A Hg vacancy in BaSr3Hg4S4F4 (Pnma) (at the chemical potential limit most favorable to the defect) was studied in ML-r²SCAN with HSE06 band edges (remark: further charges may be stable), where its defect formation energy E^f for a mid-gap Fermi level equals 0.8 eV.
Ba on Tl's site in Tl6Sn2Sb5Se2O12F3 (P1) (in the growth that favours it most) was studied in ML-r²SCAN+rVV10 with HSE06 band edges (remark: further charges may be stable), where its defect formation energy E^f for a mid-gap Fermi level equals 0.7 eV.
Within ML-r²SCAN with HSE06 band edges, a substitutional Mg impurity at the La site in LaTa3O9 (Pnma) (at the chemical potential limit most favorable to the defect) (remark: further charges may be stable) is found to have a defect formation energy E^f for a mid-gap Fermi level of 1.5 eV.
Within ML-r²SCAN with HSE06 band edges, a substitutional Al impurity at the Ti site in MgTi2O5 (Cmcm) (at the chemical potential limit most favorable to the defect) (remark: further charges may be stable) is found to have a defect formation energy E^f for a mid-gap Fermi level of 0.9 eV.